Estimated by a model fitted to DFT

crystal & space group & case & theory & remark & result \\
\hline
hexagonal La2O3 & - & (N(O) + Sc(La)) complex & surrogate HSE06 & shallow levels aren't counted & (1-/0) charge transition level above the VBM 2.3 eV \\
wurtzite BeO & P63mc & migration of the Ge(Be)–Vac(Be) pair, q=-2 & ML-predicted r²SCAN & - & migration barrier 2.19 eV \\
c-Si & - & (Mn(i) + N(i)) complex & ML-predicted HSE06 & - & binding energy Eb (energy cost of separating the pair) for Mn(i) (q = +1) + N(i) (q = -1) → (Mn(i)-N(i)) (q = 0) 2.37 eV \\
zircon-type HfSiO4 & I41/amd & Re(i) migration, q=+3 & ML-estimated r²SCAN & - & migration barrier 1.27 eV \\
zinc-blende GaAs & - & substitutional Se impurity at the As site next to vanadium at an interstitial site & estimated HSE06 & shallow levels aren't counted & (1+/2+) charge transition level above the VBM 0.78 eV \\
2H-WS2 & - & (Mg(W) + S(i)) complex & surrogate HSE06 & shallow levels aren't counted & (1-/0) charge transition level above the VBM 0.6 eV \\
α-quartz SiO2 & - & (Vac(O) + Cu(i)) complex & ML-HSE06 & - & binding energy Eb (energy cost of separating the pair) for Vac(O) (q = +2) + Cu(i) (q = +2) → (Vac(O)-Cu(i)) (q = +4) -2.41 eV \\
CuAu-I ordered InGaAs2 & P-4m2 & B on In's site next to interstitial O, an ordered alloy & ML-estimated HSE06 & - & binding energy Eb (energy cost of separating the pair) for neutral defects 0.48 eV \\
wurtzite AlN & P63mc & (Ca(Al) + Mn(i)) complex & ML-estimated HSE06 & - & binding energy Eb (energy cost of separating the pair) for Ca(Al) (q = -1) + Mn(i) (q = +1) → (Ca(Al)-Mn(i)) (q = 0) 0.97 eV \\
wurtzite GaN & P63mc & (Mg(Ga) + Si(N)) complex & surrogate HSE06 & - & binding energy Eb (energy cost of separating the pair) for Mg(Ga) (q = -1) + Si(N) (q = +1) → (Mg(Ga)-Si(N)) (q = 0) 0.54 eV \\
rhombohedral perovskite AlLaO3 & - & (S(O) + Sn(Al)) complex & ML-predicted HSE06 & shallow levels aren't counted & (0/1+) charge transition level above the VBM 4.86 eV \\
theta-Al2O3 & - & (Fe(i) + Li(i)) complex & ML-HSE06 & shallow levels aren't counted & (1+/2+) charge transition level above the VBM 3.69 eV \\